Estimates, from a fitted model

# ML-estimated band gap [eV]; ML-estimated thermal conductivity [W/(m K)]; ML-estimated volume per atom [Å³]; ML-estimated melting point T_m [K]; ML-estimated hardness [GPa]
Ba2As1.44Sb0.56S5 | 1.9 0.70 27.4 1100 1.22
La6BI9N4 | 3.0 1.13 31.8 1200 2.16
La1.6In0.4S3 | 2.2 1.20 24.3 1700 2.92
Mn2Os2O7 | 0.62 5.5 11.11 1600 9.7
LiLa0.39In0.61Te2 | 1.2 0.88 29.4 1100 1.56
Ni0.25Cu0.75H2Se2 | 1.3 1.18 15.93 630 1.54
Na3WBrO4 | 4.8 1.53 17.62 1100 1.85
Ni2SnO4 | 2.9 11.1 10.77 2100 8.7
AgLiTe | 1.3 0.92 22.8 1100 0.82
Li3NdSb2 | 0.53 2.25 22.0 1500 2.83
Rb6SeI4 | 3.5 0.82 46.6 940 0.303
BaH5IS3 | 4.0 0.99 20.0 600 0.83
Ag8SiSe6 argyrodite (Pmn21, #31) | 1.1 0.248 22.0 1100 0.98
Cs3In0.82Bi1.18Br9 | 2.6 0.224 38.0 870 0.66
Li2Ce3Cu2SnS10 | 1.5 1.20 21.3 1400 3.01
Ba2La4PrInO11 | 4.4 1.23 16.70 2100 6.4
Ba3MnRhO6 | 1.3 1.49 15.38 1700 6.1
Sr3CdO4 | 3.5 3.48 15.92 2100 4.85
Li0.3Ag0.7InSe2 (I-42d) | 1.5 0.81 26.6 1100 1.59
Li2SiZnSe4 (Pc, #7) | 3.1 2.38 22.5 1100 2.40
Ag2SiS6Ga2 | 3.1 0.63 21.0 1100 3.36
LiTa3Se2O12 | 4.2 1.97 13.54 1300 5.8
Ca2NdNbO6 | 3.9 1.94 13.54 2400 7.2
V0.06Cu0.94Bi2O4 | 1.7 1.88 14.98 1200 3.13